Estimates, from a fitted model

Columns: ML-estimated band gap [eV]; ML-estimated incompressibility [gigapascals]; ML-estimated volume per atom [Å³]
AgGdSrTe3, 1.46 39 30.7
Bi2CuCs4Br12, 1.69 14 36.4
MnPr3O8, 1.44 130 13.73
PrNa4RbSe4O14, 4.75 40 15.38
Ge0.21Sn0.79S, 1.27 35 23.8
Cs2SnBr0.92Cl5.08, 4.15 11 31.6
BaGeSe3 (space group P63/mmc), 1.83 29 29.2
SnSr3I2, 1.42 23 40.0